Estimates for ideal, clean interfaces

Compound & Theory & Remark & Work of separation [J/m²] \\
\hline
Pnnm Pd2B(101) on P63/mcm Hf5Al3N(10-10) & estimated r2SCAN+rVV10 & - & 3.88 \\
CuAu(101) coating on KBr(001) (rock salt structure) & estimated r2SCAN+rVV10 & this method failed a lab check: a work of adhesion's change between two substrates & 0.48 \\
Ni$_{3}$S$_{2}$(10$\bar{1}$1)/Sr$_{2}$Ru$_{3}$O$_{10}$(10$\bar{1}$) junction & estimated r2SCAN+rVV10 & - & 1.48 \\
ScB$_{2}$(10$\bar{1}$1)/NiSi(001) junction & estimated r2SCAN+rVV10 & - & 2.89 \\
Ce(111) coating on Si$_{3}$N$_{4}$(0001) (β-silicon nitride structure) & estimated r2SCAN+rVV10 & this method failed its lab check & 2.83 \\
LaCd(110)/In(110) junction & estimated r2SCAN+rVV10 & - & 1.74 \\
Nb$_{3}$Pt(110)/cubic CdS(110) junction & estimated r2SCAN+rVV10 & this method failed a lab check: work of separation & 2.49 \\
PtSn(10$\bar{1}$0)/CaSe(100) junction & estimated r2SCAN+rVV10 & this method failed a lab check: work of separation & 0.77 \\
NdSe(100)/CuAu$_{3}$(100) junction & estimated r2SCAN+rVV10 & - & 1.91 \\
Ga(100)/Sr$_{3}$As$_{4}$(010) junction & estimated r2SCAN+rVV10 & this method failed a lab check: work of separation & 0.94 \\
Ca(110)/CuMnAs(001) junction & estimated r2SCAN+rVV10 & - & 2.49 \\
ScSe(100)/CaGe$_{2}$O$_{5}$(010) junction & estimated r2SCAN+rVV10 & this method failed a lab check: work of separation & 0.9 \\
TaIr$_{3}$(110)/As$_{2}$Te$_{3}$(001) junction & estimated r2SCAN+rVV10 & this method failed a lab check: work of separation & 3.12 \\
P-62m TaN(10-10) on Fddd TiGe2(010) & estimated r2SCAN+rVV10 & - & 2.97 \\
I4/mcm Ta2Si(112) on Fm-3m Ag(110) & estimated r2SCAN+rVV10 & - & 2.59 \\
YGe(001)/TlInTe$_{2}$(110) junction & estimated r2SCAN+rVV10 & this method failed a lab check: work of separation & 1.32 \\
LaN(100)/t-ZrO$_{2}$(100) junction & estimated r2SCAN+rVV10 & - & 1.15 \\
BAs(110)/AlP(110) junction & estimated r2SCAN+rVV10 & - & 1.44 \\
LaRh$_{2}$(111)/Pt$_{2}$B(0001) junction & estimated r2SCAN+rVV10 & - & 3.31 \\
Cs(100)/AlTi$_{4}$N$_{3}$(0001) junction & estimated r2SCAN+rVV10 & - & 1.01 \\
Sr$_{2}$Si(001)/GdNbO$_{4}$(010) junction & estimated r2SCAN+rVV10 & - & 0.88 \\
TiAl(101) on YAlO3(001) (orthorhombic perovskite structure) & estimated r2SCAN+rVV10 & this method failed a lab check: a work of adhesion's change between two substrates & 1.7 \\
ScPt$_{3}$(111)/LaMg$_{2}$(111) junction & estimated r2SCAN+rVV10 & - & 3.3 \\
YAg(110)/NiSi(111) junction & estimated r2SCAN+rVV10 & - & 2.89 \\
Fm-3m BaF2(111) on Cmcm Ta3N5(001) & estimated r2SCAN+rVV10 & - & 1.15 \\
Ag(001) coating on RuO$_{2}$(100) (rutile structure) & estimated r2SCAN+rVV10 & this method has passed no lab check, and failed one on pairs that react & 1.31 \\
CdTe(100)/Na$_{3}$OCl(110) junction & estimated r2SCAN+rVV10 & - & 0.77 \\
Fddd TiSi2(111) on Pm-3m TbHg(100) & estimated r2SCAN+rVV10 & - & 2.93 \\
Ba$_{2}$ZrO$_{4}$(001)/InGaO$_{3}$(11$\bar{2}$0) junction & estimated r2SCAN+rVV10 & - & 1.87 \\
Cr(100)/RbTbSe$_{2}$(10$\bar{1}$1) junction & estimated r2SCAN+rVV10 & this method failed a lab check: work of separation & 0.88 \\
WB$_{2}$(0001)/Hf$_{3}$Te$_{2}$(001) junction & estimated r2SCAN+rVV10 & - & 1.88 \\
P63/mmc Mg(0001) on Fm-3m K2Pt(111) & estimated r2SCAN+rVV10 & this method failed a lab check: work of separation & 0.62 \\